{"formula": "H1 Na1", "sg": "Fd-3m", "xc": "ML-r2SCAN", "mh* [mₑ]": 1.8}
{"formula": "Cr3NiTe8O24", "sg": "I4122", "xc": "ML-r2SCAN+rVV10", "mh* [mₑ]": 17}
{"formula": "AcS3", "sg": "C2/m", "xc": "ML-r2SCAN", "mh* [mₑ]": 1.6}
{"formula": "Cs3 O8 V2 Yb1", "sg": "P-3m1", "xc": "ML-r2SCAN", "mh* [mₑ]": 14}